Properties predicted by machine learning (not calculations):

crystal	symmetry	case	method	E$_{f}$ [eV]
B$_{11}$C$_{3}$N$_{10}$	P-6m2	neutral missing nitrogen atom, N-rich regime	ML-DFT-r2SCAN	6.70